Estimates, from a fitted model

For each compound: ML-estimated band gap E_g [eV]; ML-estimated volume per atom [Å³ per atom]; ML-estimated formation enthalpy [eV atom⁻¹]
NaSm0.2Eu0.8P2H3C2O7 is 3.30 11.8 -1.93
Li4Ga0.95Al0.05SbO6 is 5.08 9.2 -2.20
Au4SiC4 is 1.61 16.0 0.47
CuAs2F12 is 4.15 13.3 -2.14
NaNd(Te2O5)2 is 3.78 16.3 -1.72
K2V4HgO12 is 2.53 15.9 -2.21
SrLa2RuS6 is 0.84 22 -1.84
LiMg2Nd0.2In0.8Se4 is 2.95 26 -1.29
SrLiSF is 4.81 17.5 -2.78
Ba11Ti10O31 is 3.25 13.0 -3.45
InAs0.97Bi0.03 is 0.33 28 -0.27
Ba3MgO4 is 4.45 18.6 -2.90
Ag(SnSe2)2 is 0.63 25 -0.37
SrTi(PSe4)2 is 1.23 26 -0.79
BiO6SbCa2 (P21/c) is 2.93 13.7 -2.30
CsBa2Ta3O10 is 3.62 15.4 -3.16
Sr0.75Ca0.25Sn2P2 is 0.83 25 -0.61
Zn4Co4Ag2Te11 is 0.40 24 -0.28
BaNaSF is 4.33 22 -2.69
O3Ti1.62V0.38 is 0.15 10.3 -3.10
Zn3As0.49P1.51 (P42/nmc) is 1.17 19.0 -0.34
Mn0.5In2Hg0.5Se4 is 1.33 27 -0.61
Ba5CaSe6 is 3.27 34 -2.31
CaY2Te4 is 1.57 33 -1.68